Estimated by a model fitted to DFT

| crystal | functional | remark | work of separation [J/m2] |
|---|---|---|---|
| P6<sub>3</sub>/mmc Ta<sub>2</sub>AlC (0001) on top of P-3m1 Sc<sub>2</sub>C (0001) | ML-estimated r2SCAN+rVV10 | - | 3.9 |
| Pnma HfSi (001) on top of Fm-3m LiI (110) | ML-estimated r2SCAN+rVV10 | this method failed a lab check: work of separation | 0.5 |
| I4/mmm La2BiO2(101) on I4/mmm WSi2(110) | ML-estimated r2SCAN+rVV10 | - | 1.5 |
| P-6m2 MoP (10-11) on top of P6<sub>3</sub>mc KSnAs (10-10) | ML-estimated r2SCAN+rVV10 | this method failed a lab check: work of separation | 1.3 |